Estimates, from a fitted model

compound | ML-estimated thermal conductivity κ [W/(m K)]
ZnPF7 is 2.0
I4/mmm Sm2NiO4 is 3.1
CsScZnTe3 is 0.9
Sc1.06Yb0.94Si2O7 is 5.0
YFeSb is 3.9
NaRb2AuCl6 is 0.74
Ag3InS3 is 0.34
Pnma Mo0.8W0.2O3 is 4.2
Pmmn CrSI is 4.2
NbPtAl is 12
La2Mn5Pt5 is 12
Sr0.79Sb0.21 is 0.9
Sr2CoO2Cu1.98S1.94Se0.06 is 1.9
Eu3TaO7 is 1.9
R3 Fe12P5 is 3.3
KGdSe2 is 2.3